Machine-learning estimates, not calculations

compound	case	functional	charge-neutral pair binding energy [eV]
monoclinic HfO2	O interstitial beside Ag at a Hf site	ML-estimated HSE06	1.4